Neural-network predictions for real and hypothetical materials (not calculations):

When the Tl (10-11) (P6_3/mmc)/CdGeAs2 (110) (I-42d) contact is calculated with ML-r²SCAN+rVV10 with HSE06 band edges (remark: this method failed a lab check), the electron barrier is 0.08 eV.
When calcium vacancy diffusion in CaAl2O4 in Pnma (ion charge: 2, path: the easiest) is calculated with ML-r²SCAN on a learned potential's paths, the migration barrier is 1.09 eV.
When YAl2ZnPd7Pt7 in P31m is calculated with ML-DFT-PBEsol, the estimated band gap is 0.00 eV.
We ran ML-DFT-r2SCAN on CsLa2Pd2Si15 in I-4m2 and found that its formation energy is -0.28 eV per atom.